Compound	Space group	Theory	Direct contribution to the absorption coefficient at 589 nm [per μm]
BaLaBSe$_4$	C2/m	ML-r2SCAN shifted to the HSE06 gap	0
Sr$_3$Ca$_3$TaSbO$_{13}$	I4mm	ML-r2SCAN+U shifted to the HSE06 gap	0
Rb$_5$Tl$_2$Zn$_2$Cl$_{13}$	C2/c	ML-r2SCAN+rVV10 shifted to the HSE06 gap	0
K2Rb2LaY3S8	Cc	ML-r2SCAN+rVV10 shifted to the HSE06 gap	0
MnAlF5	C2/c	ML-r2SCAN+U shifted to the HSE06 gap	0
LiZnAsO$_4$	I$\bar{4}$	ML-r2SCAN+rVV10 shifted to the HSE06 gap	0
CaSiN$_2$	I$\bar{4}$2d	ML-r2SCAN shifted to the HSE06 gap	0
La$_3$Y$_3$Al$_2$Te$_2$O$_{16}$	P$\bar{3}$m1	ML-r2SCAN shifted to the HSE06 gap	0
Al$_2$Zn$_2$Ag$_2$GeTe$_8$	Pmm2	ML-r2SCAN+rVV10 shifted to the HSE06 gap	12
CaSc3Ti2Ge2O10	P-1	ML-r2SCAN shifted to the HSE06 gap	5
Ca$_2$YOsO$_6$	C2/m	ML-r2SCAN+U shifted to the HSE06 gap	0
Mn$_3$Fe$_2$Zn(PO$_4$)$_6$	P1	ML-r2SCAN+U shifted to the HSE06 gap	0